ML estimates for materials that may not exist.

Crystal, Method, Interface energy [J m⁻²]
Ge(001)/Ta3Au interface, ML-r²SCAN, 0.81